Machine-learned estimates follow: all values approximate what the named method would give, and none is a calculation or measurement. Some random noise has been added.

We consider the complex formed when a single Cr interstitial joins a complex of one vacancy and four Mg on adjoining lattice sites in diamond-cubic Ge (Fd-3m), for which the estimated DFT-HSE06 neutral-interstitial binding energy is about 2.8 eV.
Method: estimated DFT-HSE06; property: Eb for neutral defects (> 0 is attractive); structure: the Re-S pair (Re(Ge)–S(i)) in zinc blende Si0.5Ge0.5 (F-43m, no. 216, an ordered alloy); value: 0.84 eV.
Density functional theory with estimated DFT-HSE06 puts the association energy for neutral defects (positive = bound) for the (H(i) + Sc(Si)) complex in zinc blende SiGe (alloy in an ordered configuration) at 1.94 eV.
At the estimated DFT-HSE06 level, the full dissociation energy (cost of separating the cluster into a vacancy and individual dopants, all neutral) for the vacancy-dopant cluster Te3CV in diamond-cubic Ge (Fd-3m) is 7.5 eV.
Checked the estimated DFT-HSE06 binding energy (positive if they attract) (between neutral defects) for Sb on Si's site next to interstitial S in zinc-blende SiGe (F-43m, an ordered alloy) and got about 0.7 eV.
Evaluating the complex binding energy (neutral pair from neutral constituents, isolated defects minus complex) for a complex of Pt in an interstitial position and a substitutional Hf atom in diamond cubic Si with estimated DFT-HSE06 gives about 2.42 eV.
Result for interstitial Hf next to interstitial Ni in zinc-blende SiGe (F-43m, an ordered alloy), estimated DFT-HSE06 level, Eb (neutral pair from neutral constituents, positive if bound): 1.1 eV.
For the binding energy of the complex (neutral defects, positive means attraction) of the C(Si)–Ca(Si) complex in zinc-blende SiGe (F-43m, alloy in an ordered configuration), estimated DFT-HSE06 yields about 0.3 eV.
System: Ge on Si's site next to Ni on Si's site in diamond cubic Si (Fd-3m); functional: estimated DFT-HSE06; binding energy (positive if they attract) (between neutral defects): -0.1 eV.
For a complex of Cu incorporated on the Ge sublattice and Ni incorporated on the Ge sublattice (CuGe–NiGe) in zinc-blende Si₀.₅Ge₀.₅ (long-range-ordered alloy), estimated DFT-HSE06 gives the binding energy (positive if they attract) (between neutral defects) as 0.4 eV.
The predicted binding energy (neutral defects, energy cost of separating the pair) for Ba on the Ge site complexed with F at an interstitial site in zinc-blende Si0.5Ge0.5 (ordered alloy structure), using estimated DFT-HSE06, is about 2.15 eV.
With exchange and correlation described by estimated DFT-HSE06, the E_bind for neutral defects (positive means attraction) for the Te-Ru pair (Te_Ge–Ru_i) in α-germanium is about 0.76 eV.
[estimated DFT-HSE06] The binding energy E_b for neutral defects (positive = bound) for Hfᵢ–Li(Ge) in Ge is 2.7 eV.
